Machine-learning estimates, not calculations

Crystal; Theory; Remark; Interfacial work of separation [J m-2]
orthorhombic Ti2Se(010) on hexagonal Tm(0001); ML-predicted r²SCAN+rVV10; -; 3.01
orthorhombic FeSi2(110) on orthorhombic Cu2CdSiS4(010); ML-predicted r²SCAN+rVV10; -; 1.23
cubic TiN(100) on cubic La(100); ML-predicted r²SCAN+rVV10; -; 1.69
tetragonal In(101) on tetragonal BaSe3(100); ML-predicted r²SCAN+rVV10; this method failed a lab check: work of separation; 1.18